## CaMgPO4F (C2/c, No. 15)
ML-r²SCAN shifted to the HSE06 gap results
Δn(589 nm): 0.0202

## CaTiO3 (R-3c)
ML-r²SCAN shifted to the HSE06 gap results
Δn(589 nm): 0.0221